# Estimates from a network trained on simulations (not simulated directly)

NbMnB3 (niobium manganese boride) (Cmcm, no. 63); ML-PBEsol with spin–orbit coupling; ρ(300 K): 20.2 μΩ·cm
SrZrMoO6 (strontium zirconium molybdenum oxide) (P-31c, no. 163); ML-r²SCAN (remark: without LO-TO splitting); highest Γ-point phonon frequency: 753 cm^-1
interface of In0.125Ga0.875As0.625Sb0.375 with Mg0.875Hg0.125Se, pseudomorphic on InP(001); ML-HSE06 with spin–orbit coupling (remark: this method failed a lab check); electron barrier from In0.125Ga0.875As0.625Sb0.375 into Hg0.125Mg0.875Se: 0.28 eV
Ba15O14 (barium oxide) (Fmmm, no. 69); ML-r2SCAN, quasi-harmonic to first order; r²SCAN orientation-averaged coefficient of linear thermal expansion at 300 K: 15.3 ppm/K
CaIr7Bi2P2 (calcium iridium bismuth phosphide) (P21, no. 4); ML-r²SCAN; shear modulus G: 70 GPa
Mn3Ir intermetallic (P63/mmc, no. 194), (0001) facet; ML-RPBE; ΔE_ads(CO) at the RPBE level: -1.43 eV
LaSeF (R-3m, no. 166), point defect V_{F}; ML-r2SCAN with HSE06 band edges (remark: further charges may be stable); E(0/1+) - E_VBM: 2.65 eV
Ra2YbPaO6 (radium ytterbium protactinium oxide) (Fm-3m, no. 225), (1 0 0) facet, from the bulk band edges; ML-r²SCAN; ionization energy: 3.67 eV
BaTiO3/LaAl0.5Y0.5O3 on KTa0.25Nb0.75O3(001); an ML model of a dielectric-dependent hybrid with spin–orbit coupling (remark: this method failed a lab check); electron barrier from BaTiO3 into LaAl0.5Y0.5O3: 3.24 eV
YAu3Ga2 intermetallic (C2/m, no. 12); ML-r²SCAN; predicted band-gap energy: 0.00 eV
SrZr4(AsO4)6 (R-3), interstitial Sr, in the growth that favours it most; ML-r2SCAN with HSE06 band edges (remark: further charges may be stable); defect formation energy at mid-gap: 1.04 eV
Mn3SiSe5 (P21, no. 4), point defect F_{Se}; ML-r2SCAN+rVV10 with HSE06 band edges (remark: further charges may be stable); E(0/1+) - E_VBM: 1.60 eV